ML estimates for materials that may not exist (not first-principles results):

Sc₃Ni₈Ga (R3m, #160) / ML-HSE06 / predicted band gap 0.00 eV
Ta₃Tl₉As₂PdSe₁₃ (Pnnm, #58) / ML-HSE06 / predicted band gap 1.07 eV
K2SrWO2(PO4)2 (C2) / ML-HSE06 / predicted band gap 4.84 eV
AgGeF₅ (Immm, #71) / ML-HSE06 / predicted band gap 3.92 eV